Learned estimates of DFT results:

We ran ML-GGA-PBEsol on PbHfO₄ (space group I4₁/a) and found that its estimated band-gap energy is 1.3 eV.
We ran ML-r²SCAN on K2Na(Se2)4 (space group P-1) and found that its electron band mass is 0.8 m0.
When Y₃Fe₇Ni₂₂Pd₇Au (001) (space group I4/mmm) is calculated with ML-r²SCAN, the surface energy per unit area is 1.7 J/m^2.
When Yb2TeO6 (space group P42/mnm) is calculated with ML-HSE, the estimated band-gap energy is 4.4 eV.